compound; symmetry; system; theory; remark; result
ScTa2H3; Pm-3m; -; ML-r²SCAN; -; bulk resistivity at room temperature 18.1 micro-ohm cm
KTcO4; I4_1/a; S(O); ML-HSE; further charges may be stable; (+1/0) CTL above the VBM 1.90 eV
Ce6Ge15W11C; P4/mnc; -; ML-r²SCAN; -; modulus of rigidity (G) 93 GPa
amorphous Y66Si17La17 oxide; -; -; ML-r2SCAN+rVV10; a learned potential made the glass; E 100 GPa
Ca4Cu (100); C2/m; -; ML-r2SCAN+rVV10; -; work function Φ 2.86 eV
Nb12Ga5Bi; Immm; -; ML-r²SCAN; -; bulk modulus B 169 GPa
CaLaCuNiAu4; Amm2; -; ML-GGA-PBEsol; -; bulk modulus B 101 GPa
Ba2CaTi3S9; Fmm2; -; ML-r²SCAN; -; mh* 0.83 m0